Estimates only: a machine-learned model predicted what each named method would give, and no value below is a calculation or measurement. Some random noise has been added.

Modelling a defect pair in SiGe, ordered as zinc blende (the real alloy is random) with the V_Si defect next to substitutional Cr on the Ge site with ML-HSE06, one finds that the neutral-state binding energy is about 1.43 eV.
Checked the ML-HSE06 total neutral-cluster binding energy for the Sb3InV complex in Si (Fd-3m) and got 6.6 eV.
If ML-HSE06 is used for one Zr atom in place of a host Ge atom as a nearest neighbour of an interstitial Ag atom in germanium (remark: all defects neutral), the resulting binding energy is 2.4 eV.
ML-HSE06 predicts the incremental interstitial binding energy for the complex formed when an interstitial N atom joins a single Zn4V defect in silicon (remark: all defects neutral) to be about 1.8 eV.
